R-3m KErTe2(10-14) on Pm-3m TiTc(110) was studied in ML-r2SCAN+rVV10 (remark: this method failed a lab check), where its ideal work of separation equals 1.7 J m-2.